Surrogate-model predictions

According to ML-HSE06, a Cu interstitial defect next to substitutional Sb in Ge has a binding energy of the complex for Sb_Ge^{1+} + Cu_i^{1+} → (Sb_Ge–Cu_i)^{2+} (energy cost of separating the pair) of -0.32 eV.